Output of a DFT surrogate for possibly hypothetical materials:

Mg2GeSnP4 (space group I-4), (100) surface / an ML model of the study of adsorption in HSE06 (starting from r2SCAN's structures) / O adsorption energy (HSE06) -0.69 eV
Pmn21 Cu3PSe4(010) on I41/amd TiO2(101) / ML-r2SCAN+rVV10 (remark: this method failed a lab check) / ideal work of separation 0.39 J/m²
NaCl-type InTe(111)/cubic HgF$_{2}$(111) / ML-r2SCAN+rVV10 with HSE06 band edges (remark: this method failed a lab check) / Schottky barrier height for electrons -0.20 eV
CuZn(110)/Nb$_{2}$C(01$\bar{1}$1) interface / ML-r2SCAN+rVV10 (remark: this method failed a lab check) / ideal work of separation 3.02 J/m²
amorphous tellurium boron tungsten oxide (B/(Te+B+W) = 0.18, W/(Te+B+W) = 0.11) / ML-r2SCAN+rVV10 (remark: a learned potential made the glass) / Young's modulus (Y) 47.0 GPa
BaCa$_{23}$O$_{32}$Sn$_{4}$ (space group No. 65) / ML-r²SCAN (remark: without LO-TO splitting) / highest phonon wavenumber at q = 0 (without LO–TO splitting) 591 1/cm
AgCdGeTe$_{3}$ (space group No. 8), tellurium vacancy ($\mathrm{V_{Te}}$) / ML-HSE06 (remark: further charges may be stable) / (0/−) thermodynamic transition level above the valence band edge 0.60 eV
Na2PdF4 (space group P21/c), (11-3) surface, from the bulk band edges / ML-HSE06 / valence band maximum below the vacuum level 7.04 eV
amorphous yttrium silicon scandium aluminum oxide (Si/(Y+Si+Sc+Al) = 0.22, Sc/(Y+Si+Sc+Al) = 0.21, Al/(Y+Si+Sc+Al) = 0.18) / an ML model of a learned potential / mass density 3.98 g cm⁻³
BaCaNa$_{2}$O$_{12}$Ta$_{4}$ (space group No. 71) / ML-r²SCAN / predicted bandgap 0.00 eV
amorphous Hf78Te22 oxynitride with 43% N / ML-r2SCAN+rVV10 (remark: a learned potential made the glass) / mass density 8.87 g cm⁻³
PdCo/SiO$_{2}$ / ML-r²SCAN (remark: a learned potential made the glass; this method failed a lab check) / metal gate effective work function 4.56 eV